Estimated by a model fitted to DFT

compound & functional & remark & ideal work of separation [J/m^2] \\
\hline
P63/mmc Co(10-10) on Pm-3m CoAl(110) & ML-estimated r2SCAN+rVV10 & - & 4.14 \\
cubic AuZn (110) with a hexagonal Tc (10$\bar{1}$0) overlayer & ML-estimated r2SCAN+rVV10 & - & 3.32 \\
Cmcm HfSi2(010) on Im-3m Li(111) & ML-estimated r2SCAN+rVV10 & - & 2.41 \\
cubic HoHg (100) with a hexagonal Ti (0001) overlayer & ML-estimated r2SCAN+rVV10 & - & 3.17 \\
trigonal Rb$_{2}$PtC$_{2}$ (10$\bar{1}$0) with a cubic HoTl (110) overlayer & ML-estimated r2SCAN+rVV10 & this method failed a lab check: work of separation & 0.45 \\
orthorhombic Rb$_{2}$Se$_{3}$ (010) with a tetragonal TiAl$_{3}$ (001) overlayer & ML-estimated r2SCAN+rVV10 & this method failed a lab check: work of separation & 1.45 \\
cubic Ra (110) with a cubic MgPd (110) overlayer & ML-estimated r2SCAN+rVV10 & - & 1.43 \\
cubic SrTl (110) with a tetragonal Fe$_{2}$B (101) overlayer & ML-estimated r2SCAN+rVV10 & - & 1.93 \\